Machine-learning estimates

Nitrogen incorporated on the oxygen sublattice (NO) in trigonal CaSb$_2$O$_6$ (P$\bar{3}$1m, trigonal) was studied in ML-r²SCAN with HSE06 band edges (remark: further charges may be stable), where its E(0/-1) - E$_{VBM}$ equals 3.14 eV.